Estimated by a model fitted to DFT

- P-Ti3AlC(110) on top of hexagonal NbSi2(10-10): surrogate r²SCAN+rVV10 work of separation 4.44 J/m²
- P63/mmc Ti2AlN(10-10) on Im-3m W(100): surrogate r²SCAN+rVV10 work of separation 2.75 J/m²
- hexagonal YSi2(11-20) on top of trigonal CaMg2N2(0001): surrogate r²SCAN+rVV10 (remark: this method failed a lab check: work of separation) work of separation 0.91 J/m²
- Fm-3m ZrB12(100) on P-1 HfZrO4(001) [baddeleyite (001)]: surrogate r²SCAN+rVV10 (remark: this method failed a lab check: work of separation) work of separation 2.47 J/m²
- hexagonal Zn(0001) on top of tetragonal Cu2CdSiTe4(103): surrogate r²SCAN+rVV10 (remark: this method failed a lab check: work of separation) work of separation 0.65 J/m²
- Cmcm BaPd(010) on P212121 ZnO2H2(010): surrogate r²SCAN+rVV10 (remark: this method failed a lab check: work of separation) work of separation 1.47 J/m²
- P63/mmc VP(10-10) on Pm-3m TmMg(110): surrogate r²SCAN+rVV10 work of separation 2.76 J/m²
- Cmcm SrSn(010) on Pm-3m TmAu(111): surrogate r²SCAN+rVV10 work of separation 1.41 J/m²